{"compound": "Nb (110) on MoO₂ (010)", "method": "ML-r2SCAN+rVV10", "remark": "this method failed a lab check", "work of interfacial separation per unit area [J m-2]": 3.52}
{"compound": "Ca (001) on PbF₂ (111)", "method": "ML-r2SCAN+rVV10", "remark": "this method failed a lab check", "work of interfacial separation per unit area [J m-2]": 2.04}
{"compound": "Ga(010) on SrO(001) (rock salt structure)", "method": "ML-r2SCAN+rVV10", "remark": "this method failed a lab check", "work of interfacial separation per unit area [J m-2]": 0.77}
{"compound": "NiAl (110) on PdCoO₂ (01−12)", "method": "ML-r2SCAN+rVV10", "remark": "this method failed a lab check", "work of interfacial separation per unit area [J m-2]": 2.38}